Estimated by a model fitted to DFT

compound	functional	work of separation W<sub>sep</sub> [J m⁻²]
film of P6<sub>3</sub>/mmc ruthenium(0001) on I4/mcm ditantalum boride (001)	ML-estimated r2SCAN+rVV10	5.73